Q: What does ML-r2SCAN meta-GGA give for Sr14Hf5Al6Zn3N24 [#1]?
A: The sub-bandgap reflectance is 0.151.

Task: estimate the ML-HSE06 hybrid DFT result for Lu2AlBiO6 [#65].
Answer: sub-bandgap reflectance 0.122

Task: estimate the ML-HSE06 hybrid DFT result for HfTa(PO4)3 [#161].
Answer: sub-bandgap reflectance 0.0623

Q: What does ML-r²SCAN+U and HSE06 give for copper(II) niobate (CuNb2O6) [#16]?
A: The sub-bandgap reflectance is 0.147.

Q: What does ML-HSE06 hybrid DFT give for SmLaO3 [#2]?
A: The sub-bandgap reflectance is 0.106.

Q: What does ML-HSE06 hybrid DFT give for Li2CdSiTe4 [#82]?
A: The sub-bandgap reflectance is 0.174.

Task: estimate the ML-r²SCAN and r²SCAN+rVV10 result for Cs2MgSiTe4 [#121].
Answer: sub-bandgap reflectance 0.149

Q: What does ML-r2SCAN meta-GGA give for Ti3Al10In6N20 [#36]?
A: The sub-bandgap reflectance is 0.167.

Q: What does ML-HSE06 hybrid DFT give for K2Zn2Be2Ge3O11 [#227]?
A: The sub-bandgap reflectance is 0.076.

Task: estimate the ML-HSE06 hybrid DFT result for Ca3CoZrO6 [#15].
Answer: sub-bandgap reflectance 0.103

Q: What does ML-HSE06 hybrid DFT give for CaAgBiCl6 [#102]?
A: The sub-bandgap reflectance is 0.087.

Q: What does ML-HSE06 hybrid DFT give for SrHfSc2V2O11 [#216]?
A: The sub-bandgap reflectance is 0.120.

Task: estimate the ML-HSE06 hybrid DFT result for HoSi3Ag7S11 [#36].
Answer: sub-bandgap reflectance 0.168

Task: estimate the ML-HSE06 hybrid DFT result for Li2CdAs2O7 [#15].
Answer: sub-bandgap reflectance 0.0653

Q: What does ML-HSE06 hybrid DFT give for MgAl2Se2Te2 [R-3m]?
A: The sub-bandgap reflectance is 0.174.

Task: estimate the ML-r2SCAN meta-GGA result for magnesium molybdate (MgMoO4) [#164].
Answer: sub-bandgap reflectance 0.074